- Ni3Mn10Li9As3O29 (P-1): ML-r²SCAN+U largest spin magnetic moment in an atom-centered sphere 3.76 μB
- V3TiC (Pnma): ML-r2SCAN meta-GGA reflectance at the local minimum of the reflection spectrum 50.3 %
- MnCr4Ti5 (P4/mmm): ML-r2SCAN meta-GGA ratio of absorption cross-section to particle volume for a small sphere suspended in water at wavelengths of 400 to 700 nm 9.8 μm²/μm³
- ZnCaO2 (Cmc2_1): ML-r²SCAN shifted to the HSE06 gap index of refraction along c at a wavelength of 589 nm 1.88
- ScGa3Te3As6 (P-43m), at 300 K: ML-r²SCAN+rVV10 frequency at 50% cumulative lattice thermal conductivity 37.7 cm-1
- Mn2LaPbO6 (Pmn2_1): ML-r²SCAN+U λ × ρ0 33.9 ×10⁻¹⁶ Ω m²
- MgCuCdF6 (P-31c): ML-r2SCAN meta-GGA estimated direct band gap 1.27 eV
- V4FeGa (I422): ML-r2SCAN meta-GGA average speed of sound 3.87 km/s
- ZrMgCl6 (P-31c), T = 300 K: ML-r²SCAN+rVV10 median τph (heat carriers) 7.9 ps
- Hf2Ca2SrO7 (Imm2): ML-r²SCAN with spin–orbit coupling linear spin-splitting coefficient of the conduction band 0.0842 eV Å
- Sc4PdCo5 (P4/mmm): ML-r2SCAN meta-GGA spin polarization ratio at the Fermi energy (absolute value) 2.9 %
- BaWO6Te (P2_1/c), potassium incorporated on the barium sublattice (K_{Ba}): ML-r²SCAN with HSE06 band edges (remark: further charges may be stable) (+/0) level's depth below the conduction band minimum 3.89 eV